Estimates for ideal, clean interfaces

PtTe(0001)/HfTe3(001) by ML-predicted r²SCAN+rVV10 → interfacial work of separation 0.38 J m⁻²
TiO(001)/Al(111) by ML-predicted r²SCAN+rVV10 → interfacial work of separation 1.92 J m⁻²
Re(10-10)/TaBO4(110) by ML-predicted r²SCAN+rVV10 (remark: this method failed a lab check: work of separation) → interfacial work of separation 2.09 J m⁻²
I-42m Cu2ZnGeS4(110) on Immm LiC(011) by ML-predicted r²SCAN+rVV10 → interfacial work of separation 0.85 J m⁻²